| Formula | Space group | Method | mh [mₑ] |
|---|---|---|---|
| LiK2SnBr5 | Pbcm | ML-r²SCAN+rVV10 | 1.59 |
| LiTe2O4 | C2/m | ML-r²SCAN+U | 1.66 |
| CaBr2·12H2O | P21/c | ML-r²SCAN+rVV10 | 14.2 |
| RbDy2Ag3Te5 | Cmcm | ML-r²SCAN+rVV10 | 0.37 |
| NaTl2GdF6 | I4/m | ML-r²SCAN | 3.15 |
| Ta2Nb4S5O10 | P63/mmc | ML-r²SCAN | 2.69 |
| CdFeV2O7 | C2 | ML-r²SCAN+U | 16.6 |
| BiCu2Mg28AlO32 | Cmmm | ML-r²SCAN | 6.6 |